Estimated by a model fitted to DFT

diamond cubic Si [Fd-3m], interstitial Be next to interstitial vanadium (V, which isn't a vacancy) by ML-HSE06 => binding energy of the complex (energy cost of separating the pair) for neutral pair from neutral constituents 1.11 eV
α-quartz SiO2 [P3_221], substitutional Al impurity at the Si site next to an interstitial Cr atom (Al_{Si}–Cr_{i}) by ML-estimated HSE06 (remark: shallow levels aren't counted) => (1-/0) defect level above the top of the valence band 5.92 eV
monoclinic Ga2O3, substitutional Fe impurity at the Ga site next to a substitutional Se impurity at the O site (Fe_{Ga}–Se_{O}) by ML-HSE06 (remark: shallow levels aren't counted) => (5+/6+) defect level above the top of the valence band 0.33 eV
molybdenite (MoS2) [P6_3/mmc], substitutional Al impurity at the Mo site next to an interstitial O atom (Al_{Mo}–O_{i}) by estimated HSE06 => binding energy of the complex (energy cost of separating the pair) for Al_{Mo}²⁻ + O_{i}⁰ → (Al_{Mo}–O_{i})²⁻ 0.25 eV
bixbyite Sc2O3, substitutional F impurity at the O site next to an interstitial Cu atom (F_{O}–Cu_{i}) by ML-HSE06 => binding energy of the complex (energy cost of separating the pair) for neutral pair from neutral constituents 1.29 eV
4H-SiC, substitutional Nb impurity at the C site next to a Si vacancy (Nb_{C}–V_{Si}) by surrogate HSE06 => binding energy of the complex (energy cost of separating the pair) for Fermi level at the valence band maximum 4.31 eV
HfSiO4 [I41/amd], Re migration by the interstitial mechanism, zircon-type, charge +2 by estimated r2SCAN => migration barrier 1.3 eV
bixbyite In2O3 [Ia-3], Li on In's site next to N on O's site by estimated HSE06 => binding energy of the complex (energy cost of separating the pair) for Li_{In}¹⁻ + N_{O}⁴⁺ → (Li_{In}–N_{O})³⁺ 4.35 eV
C [Fd-3m], F on C's site next to interstitial H by ML-estimated HSE06 => binding energy of the complex (energy cost of separating the pair) for F_{C}¹⁺ + H_{i}¹⁺ → (F_{C}–H_{i})²⁺ 3.23 eV
ZnS [F-43m], Sn_{i} diffusion, zinc-blende, q = +2 by surrogate r2SCAN => migration barrier 1.03 eV
Si2N2O [Cmc21], Ba on Si's site next to Cl on O's site by estimated HSE06 => binding energy of the complex (energy cost of separating the pair) for neutral pair from neutral constituents 5.21 eV
baddeleyite (ZrO2), interstitial H atom next to an interstitial vanadium atom by ML-predicted HSE06 (remark: shallow levels aren't counted) => (2-/1-) defect level above the top of the valence band 5.06 eV
YOF [R-3m], Lu migration by the interstitial mechanism, rhombohedral, charge +3 by estimated r2SCAN => migration barrier 2.29 eV
SnO [P4/nmm], Pd_{i} diffusion, tetragonal, q = +2 by surrogate HSE06 => migration barrier 0.97 eV
wurtzite zinc monoxide, pair made of a F interstitial defect and a B-for-Zn substitution by estimated HSE06 => binding energy of the complex (energy cost of separating the pair) for B_{Zn}¹⁺ + F_{i}⁰ → (B_{Zn}–F_{i})¹⁺ 0.74 eV
hexagonal GaN, substitutional Be impurity at the Ga site next to a substitutional Mo impurity at the Ga site (Be_{Ga}–Mo_{Ga}) by ML-estimated HSE06 (remark: shallow levels aren't counted) => (1+/2+) defect level above the top of the valence band 1.28 eV
beta-Si3N4 [P63/m], Mg on Si's site next to interstitial C by estimated HSE06 (remark: shallow levels aren't counted) => (1-/0) defect level above the top of the valence band 2.26 eV
hexagonal BN, substitutional Nb impurity at the B site next to a B vacancy (Nb_{B}–V_{B}) by ML-predicted HSE06 (remark: shallow levels aren't counted) => (2-/1-) defect level below the bottom of the conduction band 1.04 eV
monoclinic HfO2 [P21/c], Mn on Hf's site next to Si on Hf's site by ML-predicted HSE06 (remark: shallow levels aren't counted) => (4-/3-) defect level above the top of the valence band 5.46 eV
hexagonal La2O3, substitutional Zr impurity at the La site next to an interstitial Mn atom (Zr_{La}–Mn_{i}) by ML-estimated HSE06 (remark: shallow levels aren't counted) => (2-/0) defect level above the top of the valence band 4.86 eV
TiO2 [P42/mnm], Ru migration by the interstitial mechanism, rutile, charge 0 by surrogate r2SCAN => migration barrier 1.53 eV
C-type Y2O3, substitutional Hf impurity at the Y site next to a substitutional Se impurity at the O site (Hf_{Y}–Se_{O}) by ML-estimated HSE06 (remark: shallow levels aren't counted) => (1+/3+) defect level above the top of the valence band 1.07 eV
tetragonal SrTiO3 [I4/mcm], vacancy of Ti next to interstitial Ni by ML-estimated HSE06 => binding energy of the complex (energy cost of separating the pair) for V_{Ti}⁰ + Ni_{i}²⁺ → (V_{Ti}–Ni_{i})²⁺ 1.11 eV
zinc-blende GaSb [F-43m], Ga antisite on the Sb site next to an interstitial N atom (Ga_{Sb}–N_{i}) by estimated HSE06 (remark: shallow levels aren't counted) => (1-/0) defect level above the top of the valence band 0.18 eV